Surrogate-model predictions

HfO2 (P21/c), Br on interstitial sites carrying total charge +3, monoclinic | ML-estimated r2SCAN | migration enthalpy 2.27 eV
Al2O3 (R-3c), W migration by the vacancy mechanism, corundum, on Al's site, paired with a vacancy of Al, charge -2 | ML-estimated HSE06 | energy barrier for diffusion (excluding formation) 2.94 eV